Output of a DFT surrogate for possibly hypothetical materials (not first-principles results).

| Crystal | Space group | Functional | Volumetric mass density [g/cm3] |
|---|---|---|---|
| InTa6S8 | P-3 | ML-r2SCAN meta-GGA | 8.75 |